Estimates, from a fitted model

# ML-estimated formation enthalpy [eV/atom]; ML-estimated thermal conductivity [W/m·K]; ML-estimated Debye temperature [kelvins]
Tb$_{2}$Hg$_{6}$Mo$_{3}$Pb$_{2}$O$_{19}$ = -1.72 0.87 232
La$_{3}$Nb$_{2}$Cl$_{19}$ = -2.04 0.77 195
FeSr = 0.18 8.5 172
SiH$_{4}$S$_{2}$O$_{10}$ = -1.62 1.77 435
monoclinic Ca$_{3}$TeO$_{6}$ (space group #14) = -2.72 3.37 527
Ge$_{0.93}$Sn$_{0.07}$ = -0.01 9.6 340
hexagonal ScBe$_{5}$ (space group #191) = -0.24 74 951
triclinic TaIn$_{3}$O$_{7}$ (space group #2) = -2.29 2.83 421
Mn$_{0.2825}$Cd$_{0.8475}$Te = -0.49 1.67 155
GaCu$_{3}$I$_{2}$Br$_{3}$ = -0.62 0.99 160
FeB3O6 (space group C2/m) = -2.42 11.7 796
VBC = -0.53 40.3 935
CeSc = -0.09 10.6 184
NaZnN = -0.23 7.1 461
Ce$_{0.81}$Zr$_{0.19}$Te$_{2}$ = -1.38 1.71 197
AsC3Hg3N7 = 0.41 1.98 193
monoclinic Rb$_{2}$IF$_{5}$ (space group #14) = -2.25 0.66 175
Na$_{2}$Dy$_{2}$ZnTeS$_{4}$ = -1.71 1.10 246
SiSnBr$_{5}$ = -0.83 0.51 121
Tl$_{2}$ZnO$_{4}$ = -1.05 3.91 272
Rb$_{3}$SF$_{9}$ = -2.55 0.72 176
orthorhombic Co$_{3}$Si$_{2}$ (space group #36) = -0.45 16.3 538
K$_{5}$SbO$_{5}$ = -1.76 1.70 284
K$_{2}$NbCl$_{6}$ = -1.91 0.80 176
Ca$_{2}$BeN$_{2}$ = -1.05 5.4 515
Mg$_{3}$Cr$_{4}$WO$_{12}$ = -2.57 4.30 592
FeN$_{0.7735}$O$_{0.1365}$ = -0.31 14.3 490
GdIO = -2.96 2.73 199
NaSi$_{2}$ = -0.05 6.7 402
Zn1.19Au0.81 = -0.23 68 218
ScV3O9 = -2.66 3.44 368
Sn$_{0.95}$Pt$_{0.05}$ = -0.12 24.2 200